## orthorhombic NaMgBr3 in Pnma, (120) surface plane
ML-r²SCAN results
ionization potential: 7.04 eV

## trigonal MgBeS2 in P3m1
ML-HSE results
electronic permittivity: 4.36